Rough figures, taken from calculations and perturbed at random

| formula | symmetry | case | functional | remark | result |
|---|---|---|---|---|---|
| 4H-SiC | P6$_3$mc, #186 | S-vacancy pair ($\mathrm{S_{C}}$–$\mathrm{V_{C}}$) | approximate HSE06 | S_C–v_C(+4) may not be converged | transition level below conduction band (+4/+3) 2.51 eV |
| monoclinic ZrO$_2$ | P2$_1$/c, #14 | vacancy-assisted diffusion of substitutional Cl on O sites, monoclinic, +3 charge state | approximate HSE06 | - | migration barrier (within the (1 0 0) plane) 1.46 eV |
| cubic Y$_2$O$_3$ | - | Zr-O pair ($\mathrm{Zr_{Y}}$–$\mathrm{O_{i}}$) | approximate HSE06 | - | transition level below conduction band (+1/-1) 3.72 eV |
| orthorhombic HfO$_2$ | Pca2$_1$, #29 | substitutional N impurity at the O site | approximate HSE06 | - | transition level above valence band (+3/+2) 1.8 eV |
| monoclinic InGaZnO$_4$ | P2/m, #10 | Si-vacancy pair ($\mathrm{Si_{Ga}}$–$\mathrm{V_{In}}$), ordered alloy phase | approximate HSE06 | Si_Ga–v_In can rearrange into a lower defect | transition level above valence band (-1/-2) 0.81 eV |
| diamond cubic Si | Fd-3m, #227 | B-In pair ($\mathrm{B_{Si}}$–$\mathrm{In_{Si}}$) | approximate HSE06 | - | binding energy (positive if they attract) (B_Si(-1) + In_Si(0) + h⁺ → B_Si–In_Si(0)) 0.07 eV |
| tetragonal SnO | P4/nmm, #129 | $\mathrm{Si_{i}}$ diffusion, tetragonal, neutral | approximate r²SCAN | In r2SCAN a form with the displaced host atom further from the guest, or the host further rearranged, lies up to 0.2 eV below the lowest compact form; In r2SCAN, at the lowest form, the triplet lies only +0.07 eV from the closed shell before it relaxes, and no path was calculated in it | migration barrier (within the (0 0 1) plane) 2.03 eV |
| wurtzite AlN | P63mc | Hf on Al's site next to Zr on Al's site | approximate HSE06 | at or just beyond a band edge in HSE06 | transition level below conduction band (-1/-2) 0.04 eV |
| sapphire (Al$_2$O$_3$) | - | Cl-vacancy pair ($\mathrm{Cl_{O}}$–$\mathrm{V_{Al}}$) | approximate HSE06 | Cl_O–v_Al can rearrange into a lower defect; v_Al can rearrange into a lower defect | binding energy (positive if they attract) (Cl_O(+1) + v_Al(0) → Cl_O–v_Al(+1)) 2.52 eV |
| ZrSiO4 | I41/amd | Al on Si's site next to Al on Si's site | approximate HSE06 | the host may rearrange around Al_Si–Al_Si(+1) | transition level above valence band (+1/0) 0.63 eV |
| wurtzite GaN | - | Be-Mg pair ($\mathrm{Be_{Ga}}$–$\mathrm{Mg_{Ga}}$) | approximate HSE06 | - | transition level above valence band (-1/-2) 0.55 eV |
| TaC | Fm-3m | Ga migration by the vacancy mechanism, rock-salt, on Ta's site, paired with a vacancy of Ta | approximate r²SCAN | The lowest form has the vacancy as far from the guest as the definition allows, so they may repel, and be kept together only by the definition | migration barrier (in all three dimensions) 4.36 eV |